Lu-Hf-Rh compound Lu2Hf3Rh2 [R-3, no. 148]
functional: ML-DFT (r2SCAN)
reflectivity for light of wavelength 450 nm: 47.6 %

Ca2Ni6As5 [C2/m]
functional: ML-DFT (r2SCAN)
reflectivity for light of wavelength 450 nm: 39.9 %

Fe13Cu2Si4 [Cmmm]
functional: ML-DFT (r2SCAN)
reflectivity for light of wavelength 450 nm: 50.4 %

Y-Mg-Ru compound YMg2Ru [Cmcm, no. 63]
functional: ML-DFT (r2SCAN)
reflectivity for light of wavelength 450 nm: 56.6 %

NiFe4Ge3 [P63mc]
functional: ML-DFT (r2SCAN)
reflectivity for light of wavelength 450 nm: 48.4 %

Sc-Ta-Ir compound ScTaIr6 [P4/mmm, no. 123]
functional: ML-DFT (r2SCAN)
reflectivity for light of wavelength 450 nm: 58.0 %

Ti-Pt-W compound Ti8PtW3 [P4/mmm, no. 123]
functional: ML-DFT (r2SCAN)
reflectivity for light of wavelength 450 nm: 50.4 %

Nb3W2Ta2 [P-1]
functional: ML-DFT (r2SCAN)
reflectivity for light of wavelength 450 nm: 53.4 %